Machine-learning estimates, not calculations

surrogate HSE gives a B substitutional on Ca adjacent to an Al substitutional on Ca in cubic CaF2 a complex binding energy ((Al_Ca–B_Ca)′ from Al_Ca^× + B_Ca′, positive if bound) of 1.65 eV. estimated HSE predicts that a Sr substitutional on Sn adjacent to a S substitutional on O in cassiterite (SnO2) (remark: shallow levels aren't counted) has a trap level E_t − E_v (0/−2) of 2.25 eV.